{"formula": "glassy zirconium lutetium oxide (Zr0.89Lu0.11O1.945)", "xc": "ML-r2SCAN+rVV10", "remark": "a learned potential made the glass", "tensile modulus [GPa]": 138}
{"formula": "glassy ZTO (Zn:Sn = 61:39)", "xc": "ML-r2SCAN+rVV10", "remark": "a learned potential made the glass", "tensile modulus [GPa]": 112}
{"formula": "glassy Se-Si-S (34 at.% Si and 24 at.% S, balance Se)", "xc": "ML-r2SCAN+rVV10", "remark": "a learned potential made the glass", "tensile modulus [GPa]": 13.4}
{"formula": "amorphous Zr33Te67", "xc": "ML-r2SCAN+rVV10", "remark": "a learned potential made the glass", "tensile modulus [GPa]": 33.5}
{"formula": "glassy germanium silicon strontium oxide (Si/(Ge+Si+Sr) = 0.34, Sr/(Ge+Si+Sr) = 0.19)", "xc": "ML-r2SCAN+rVV10", "remark": "a learned potential made the glass", "tensile modulus [GPa]": 59}
{"formula": "glassy boron lanthanum silicon aluminum oxide (La/(B+La+Si+Al) = 0.23, Si/(B+La+Si+Al) = 0.2, Al/(B+La+Si+Al) = 0.18)", "xc": "ML-r2SCAN+rVV10", "remark": "a learned potential made the glass", "tensile modulus [GPa]": 67}
{"formula": "amorphous Fe76P13B11", "xc": "ML-r²SCAN", "remark": "a learned potential made the glass; the modulus is about 15% above a fully relaxed glass's", "tensile modulus [GPa]": 157}
{"formula": "amorphous H47Si38N9O6 at 2.040 g/cm³", "xc": "ML-r2SCAN+rVV10", "remark": "a learned potential made the glass", "tensile modulus [GPa]": 60}
{"formula": "non-crystalline Ca7Zn3", "xc": "ML-r²SCAN", "remark": "a learned potential made the glass; the modulus is about 15% above a fully relaxed glass's", "tensile modulus [GPa]": 21.8}
{"formula": "glassy SiCaYON (25.6 at.% Si, 8.1 at.% Ca, 5 at.% Y, 50.2 at.% O and 11 at.% N)", "xc": "ML-r2SCAN+rVV10", "remark": "a learned potential made the glass", "tensile modulus [GPa]": 93}
{"formula": "glassy Zr-Si-O (cation ratio Zr:Si = 52:48)", "xc": "ML-r2SCAN+rVV10", "remark": "a learned potential made the glass", "tensile modulus [GPa]": 92}
{"formula": "amorphous Ni84P16 oxynitride with 18% N", "xc": "ML-r2SCAN+rVV10", "remark": "a learned potential made the glass", "tensile modulus [GPa]": 100}
{"formula": "glassy Ge-Se-Te-Sb (37 at.% Se, 7 at.% Te and 6 at.% Sb, balance Ge)", "xc": "ML-r2SCAN+rVV10", "remark": "a learned potential made the glass", "tensile modulus [GPa]": 33.6}
{"formula": "glassy zirconium aluminum titanium oxide (Al/(Zr+Al+Ti) = 0.28, Ti/(Zr+Al+Ti) = 0.04)", "xc": "ML-r2SCAN+rVV10", "remark": "a learned potential made the glass", "tensile modulus [GPa]": 142}
{"formula": "amorphous B47C53 at 2.778 g/cm³", "xc": "ML-r2SCAN+rVV10", "remark": "a learned potential made the glass", "tensile modulus [GPa]": 469}
{"formula": "non-crystalline Co-W-Mo (33 at.% W and 26 at.% Mo, balance Co)", "xc": "ML-r²SCAN", "remark": "a learned potential made the glass; the modulus is about 15% above a fully relaxed glass's", "tensile modulus [GPa]": 191}
{"formula": "amorphous Zr68Ta26B6 oxide", "xc": "ML-r2SCAN+rVV10", "remark": "a learned potential made the glass", "tensile modulus [GPa]": 123}
{"formula": "amorphous Ge84B6Ba6Ti4 oxide", "xc": "ML-r2SCAN+rVV10", "remark": "a learned potential made the glass", "tensile modulus [GPa]": 46.8}
{"formula": "glassy silicon calcium tantalum oxide (Ca/(Si+Ca+Ta) = 0.34, Ta/(Si+Ca+Ta) = 0.17)", "xc": "ML-r2SCAN+rVV10", "remark": "a learned potential made the glass", "tensile modulus [GPa]": 71}
{"formula": "glassy C-Fe-O (47 at.% Fe and 4 at.% O, balance C, density 2.287 g/cm³)", "xc": "ML-r2SCAN+rVV10", "remark": "a learned potential made the glass", "tensile modulus [GPa]": 214}
{"formula": "glassy Sb-S-As (41 at.% S and 17 at.% As, balance Sb)", "xc": "ML-r2SCAN+rVV10", "remark": "a learned potential made the glass", "tensile modulus [GPa]": 22.8}
{"formula": "non-crystalline Fe-B-P (17 at.% B and 12 at.% P, balance Fe)", "xc": "ML-r²SCAN", "remark": "a learned potential made the glass; the modulus is about 15% above a fully relaxed glass's", "tensile modulus [GPa]": 169}
{"formula": "amorphous Ti66Ca14La16W4", "xc": "ML-r²SCAN", "remark": "a learned potential made the glass; the modulus is about 15% above a fully relaxed glass's", "tensile modulus [GPa]": 45.2}
{"formula": "amorphous Ni55Co26P15Y4", "xc": "ML-r²SCAN", "remark": "a learned potential made the glass; the modulus is about 15% above a fully relaxed glass's", "tensile modulus [GPa]": 126}
{"formula": "glassy (Ga0.93In0.07)2O3", "xc": "ML-r2SCAN+rVV10", "remark": "a learned potential made the glass", "tensile modulus [GPa]": 118}
{"formula": "glassy tungsten lithium phosphorus magnesium oxide (Li/(W+Li+P+Mg) = 0.25, P/(W+Li+P+Mg) = 0.25, Mg/(W+Li+P+Mg) = 0.04)", "xc": "ML-r2SCAN+rVV10", "remark": "a learned potential made the glass", "tensile modulus [GPa]": 41.3}
{"formula": "amorphous Si72Ca17Y11 oxynitride with 10% N", "xc": "ML-r2SCAN+rVV10", "remark": "a learned potential made the glass", "tensile modulus [GPa]": 83}
{"formula": "glassy gallium silicon zinc tungsten oxide (Si/(Ga+Si+Zn+W) = 0.26, Zn/(Ga+Si+Zn+W) = 0.19, W/(Ga+Si+Zn+W) = 0.14)", "xc": "ML-r2SCAN+rVV10", "remark": "a learned potential made the glass", "tensile modulus [GPa]": 67}
{"formula": "glassy zinc silicon boron oxide (Si/(Zn+Si+B) = 0.31, B/(Zn+Si+B) = 0.18)", "xc": "ML-r2SCAN+rVV10", "remark": "a learned potential made the glass", "tensile modulus [GPa]": 70}
{"formula": "amorphous B45H28N27 at 2.009 g/cm³", "xc": "ML-r2SCAN+rVV10", "remark": "a learned potential made the glass", "tensile modulus [GPa]": 168}
{"formula": "non-crystalline Co-Zr-C-P (39 at.% Zr, 6 at.% C and 5 at.% P, balance Co)", "xc": "ML-r²SCAN", "remark": "a learned potential made the glass; the modulus is about 15% above a fully relaxed glass's", "tensile modulus [GPa]": 117}
{"formula": "glassy aluminum hafnium barium oxide (Hf/(Al+Hf+Ba) = 0.31, Ba/(Al+Hf+Ba) = 0.27)", "xc": "ML-r2SCAN+rVV10", "remark": "a learned potential made the glass", "tensile modulus [GPa]": 86}